Estimates, from a fitted model

# ML-estimated thermal conductivity λ [W/(m K)]; ML-estimated formation enthalpy [eV/atom]; ML-estimated highest phonon frequency [THz]; ML-estimated bulk modulus [GPa]; ML-estimated Debye temperature [kelvin]
Ag7 N6 Se13 0.70 0.28 24.6 25 142
Yb4V6O21 3.55 -3.00 28.5 110 415
As1 Er1 Ni1 5.4 -1.07 6.20 110 318
Si1 Zn2 8.5 -0.06 7.88 77 413
KHg2Cl5 0.445 -1.13 9.98 16 129
Hf2 Nd2 Te7 0.76 -1.28 5.60 45 184
As1 Cr5 Ga2 4.18 -0.19 9.64 120 406
C2 Cd1 Co2 24.3 0.21 26.6 160 454
TaAl3O7 3.83 -3.31 29.3 190 640
HfNCl0.63Br0.07 5.3 -2.04 22.1 76 287
Ba1 Bi1 F1 Mg1 S3 0.81 -1.81 11.9 45 251
Gd2CdSi4N8 5.3 -1.32 31.2 170 555
Bi1 Eu1 Hg1 I1 S3 0.52 -0.98 9.38 31 159
Cr2 O7 Sr3 2.54 -2.77 19.9 150 476
Fm-3m ErPt0.1Pd1.9Sn 11.1 -0.95 5.69 120 231
Zn6Ni16N7 17.4 -0.18 18.8 180 343